Surrogate-model predictions

MgO, Fe_Mg-Ni_i complex
functional: estimated HSE
complex binding energy for n-type limit, E_F = E_c (positive = bound): 0.92 eV

monoclinic HfO2 in #14, Li_Hf-Sn_Hf complex
functional: ML-HSE
complex binding energy for Li_Hf^× + Sn_Hf^× -> (Li_Hf-Sn_Hf)^× (positive = bound): 0.25 eV

wurtzite GaN in P63mc, Li on Ga's site next to interstitial N
functional: estimated HSE
complex binding energy for Li_Ga′ + N_i^• -> (Li_Ga-N_i)^× (positive = bound): 2.67 eV

cubic diamond (C), Al_C-Cr_i complex
functional: ML-estimated HSE
complex binding energy for Al_C′ + Cr_i^• -> (Al_C-Cr_i)^× (positive = bound): 1.91 eV

Ge, As_Ge-Mg_Ge complex
functional: ML-estimated HSE
complex binding energy for As_Ge^• + Mg_Ge′′ -> (As_Ge-Mg_Ge)′ (positive = bound): 1.02 eV

bixbyite In2O3 in Ia-3, B on In's site next to Sr on In's site
functional: ML-estimated HSE
complex binding energy for n-type limit, E_F = E_c (positive = bound): 0.51 eV

BN in F-43m, Ag on B's site next to La on B's site
functional: surrogate HSE
complex binding energy for Ag_B^× + La_B^× -> (Ag_B-La_B)^× (positive = bound): 1.43 eV

Si, Cu_i-Si_i complex
functional: surrogate HSE
complex binding energy for Cu_i^• + Si_i^× -> (Cu_i-Si_i)^• (positive = bound): 0.86 eV

rhombohedral perovskite LaAlO3, Nb_Al-V_Al complex
functional: ML-HSE
complex binding energy for neutral defects (positive = bound): 6.79 eV

zinc-blende GaSb in F-43m, interstitial H next to interstitial Li
functional: ML-predicted HSE
complex binding energy for H_i^• + Li_i^• -> (H_i-Li_i)^•• (positive = bound): -0.08 eV

Si2N2O in #36, Be_Si-F_O complex
functional: estimated HSE
complex binding energy for Be_Si′′ + F_O^• -> (Be_Si-F_O)′ (positive = bound): 3.24 eV

AlN, Cl_i-Cr_i complex
functional: ML-estimated HSE
complex binding energy for Cl_i^× + Cr_i^• -> (Cl_i-Cr_i)^• (positive = bound): 1.09 eV

β-Si3N4, Sc_Si-Sn_Si complex
functional: ML-predicted HSE
complex binding energy for neutral defects (positive = bound): 0.05 eV

α-quartz GeO2 in #152, S_O-Cu_i complex
functional: surrogate HSE
complex binding energy for Fermi level at the host's own trapped hole's level (positive = bound): -1.98 eV

2H-MoS2 in P63/mmc, Zn on Mo's site next to interstitial O
functional: ML-estimated HSE
complex binding energy for Zn_Mo′ + O_i^× -> (Zn_Mo-O_i)′ (positive = bound): 0.31 eV

alpha-SnO in P4/nmm, Mg on Sn's site next to a vacancy of Sn
functional: ML-predicted HSE
complex binding energy for E_F = E_v + E_g/2 (positive = bound): 0.36 eV